Values estimated by a neural network for possibly hypothetical materials

At the ML-r2SCAN level, orthorhombic Pt4Ba3As4 (space group Immm, orthorhombic) shows a perceptual lightness L* of 70.

At the ML-r2SCAN level, orthorhombic Sc2SnBRh (space group Immm, orthorhombic) shows a perceptual lightness L* of 75.

At the ML-r2SCAN level, monoclinic InHg2Se (space group C2/m, monoclinic) shows a perceptual lightness L* of 78.

At the ML-r2SCAN level, tetragonal Al4Rh3Ni (space group P4/mmm, tetragonal) shows a perceptual lightness L* of 73.

According to ML-r²SCAN+rVV10, trigonal Pt3Ge4Te2 (space group P31m, trigonal) has a perceptual lightness L* of 80.

At the ML-r2SCAN level, SrIrMg (space group P21/c) shows a perceptual lightness L* of 75.

At the ML-r2SCAN level, orthorhombic TaGe (space group Cmcm, orthorhombic) shows a perceptual lightness L* of 77.

At the ML-r2SCAN level, cubic PdRuMg2 (space group Fm-3m, cubic) shows a perceptual lightness L* of 81.